non-crystalline Ge16As34Sb12Te38 by ML-r²SCAN+rVV10 (remark: a learned potential made the glass) => density 5.4 g/cm³